Machine-learning estimates, not calculations

Task: estimate the estimated r²SCAN+rVV10 result for PtCoO2(01-12) on top of LaRh(111).
Answer: work per unit area to separate the interface into two free surfaces 2.7 J/m²